Surrogate-model predictions

| crystal | space group | system | method | remark | result |
|---|---|---|---|---|---|
| wurtzite ZnO | - | complex of Te in place of one O atom and a vacancy on the Zn site | estimated HSE06 | shallow levels aren't counted | location of ε(+1/0) above the valence band edge 1.16 eV |
| cubic Y2O3 | Ia-3 | nearest-neighbor pair of a missing oxygen atom and substitutional chlorine on the oxygen sublattice | estimated HSE06 | shallow levels aren't counted | charge transition level (+1/0) below the conduction band minimum 0.71 eV |
| zinc-blende InP | F-43m | single H interstitial as a nearest neighbour of La substituting for In | surrogate HSE06 | - | binding energy (attraction positive) for La_In(0) + H_i(+1) → La_In–H_i(+1) 0.27 eV |
| θ-Al2O3 | No. 12 | calcium replacing aluminum neighboring vanadium at an interstitial site | estimated DFT-HSE06 | - | binding energy Eb for Ca_Al′ + vanadium_i^{×} ⇌ (Ca_Al-vanadium_i)′ (positive if bound) 0.4 eV |
| monoclinic HfO2 | P21/c | fluorine replacing an oxygen atom paired with a C_i interstitial | ML-estimated HSE06 | shallow levels aren't counted | -1/-2 charge-state transition energy above the VBM 4.76 eV |
| α-quartz silica | P3221 | F on the O site adjacent to the vanadium interstitial | ML-predicted hybrid DFT (HSE06) | shallow levels aren't counted | transition level above valence band (+2/+1) 2.59 eV |
| rock-salt MgO | - | interstitial K atom with Fe substituting for Mg as its nearest neighbour | ML-predicted HSE06 | - | binding energy (Fermi level at the conduction band's bottom) 1.02 eV |
| WS2 | P63/mmc | interstitial Mo atom in charge state +1, bulk 2H | ML-estimated r2SCAN | - | migration barrier 1.4 eV |
| bixbyite In2O3 | - | Zn substituting for In next to a single Na atom replacing In | estimated HSE06 | - | binding energy (attraction positive) for Na_In(-1) + Zn_In(0) → Na_In–Zn_In(-1) 1.12 eV |
| beta-Ga2O3 | - | Nb substituting for Ga and W substituting for Ga on neighbouring sites | surrogate HSE06 | shallow levels aren't counted | +4/+3 thermodynamic level (from VBM) 1.72 eV |
| tetragonal SrTiO3 | - | Se substituting for O beside Se on the O site | surrogate HSE06 | - | pair binding energy for a Fermi level at the conduction band's bottom 0.1 eV |
| 2H-WSe2 | P63/mmc | aluminum atom occupying a tungsten site next to a F_i interstitial | estimated HSE06 | shallow levels aren't counted | position of the -1/-2 level above the VBM 0.65 eV |
| diamond | - | S substituting C and migrating via a C vacancy with charge +1 | surrogate HSE06 | - | migration barrier 7.48 eV |
| diamond cubic Si | - | nearest-neighbour pair of P at a site normally held by Si and a single Mn interstitial | ML-estimated HSE06 | shallow levels aren't counted | thermodynamic charge transition level (+2/+1) from the valence band 0.54 eV |
| zinc-blende SiGe | - | one Ge atom in place of a host Si atom and the Pd_Si substitutional defect side by side, an ordered alloy | surrogate HSE06 | - | binding energy evaluated at mid-gap 0.05 eV |
| ZrSiO4 | I41/amd | Mn_Si substitution paired with a C atom at an interstitial site | surrogate HSE06 | shallow levels aren't counted | transition level above valence band (+3/+1) 2.93 eV |
| CdTe | F-43m | Sb migration by the interstitial mechanism, zinc-blende, charge 0 | ML-predicted HSE06 | - | kinetic barrier to long-range diffusion 0.55 eV |
| bixbyite Sc2O3 | - | nearest-neighbour configuration of Ge substituting for Sc and Cu at an interstitial site | surrogate HSE06 | - | binding energy (positive if they attract) (Ge_Sc(-2) + Cu_i(-1) → Ge_Sc–Cu_i(-3)) 0.96 eV |
| monoclinic ZrO2 | - | first-neighbour pair formed by substitutional Te on the O site and the Ga_Zr substitutional defect | ML-estimated HSE06 | shallow levels aren't counted | transition level below conduction band (+7/+5) 4.88 eV |
| ZnTe | F-43m | one O atom in place of a host Te atom and O on the Te sublattice side by side | surrogate HSE06 | - | binding energy associated with O_Te(0) + O_Te(0) → O_Te–O_Te(0) 0.2 eV |
| orthorhombic Si2N2O | - | As on the N sublattice with the Na interstitial as its nearest neighbour | ML-predicted HSE06 | shallow levels aren't counted | energy of the +2/+1 transition above the valence band top 0.51 eV |
| BN | F-43m | Co(i) carrying total charge 0, zinc-blende | surrogate r2SCAN | - | migration barrier 0.72 eV |
| diamond-cubic Ge | Fd-3m | nearest-neighbor pair of platinum substituting for germanium and a Fe_Ge substitution | surrogate HSE06 | shallow levels aren't counted | thermodynamic 0/-1 level above the valence band 0.44 eV |
| zinc-blende GaSb | - | complex of substitutional chlorine on the antimony sublattice and the antimony vacancy | surrogate HSE06 | - | reaction energy gain for Cl_Sb(+1) + v_Sb(-1) → Cl_Sb–v_Sb(0) 0.85 eV |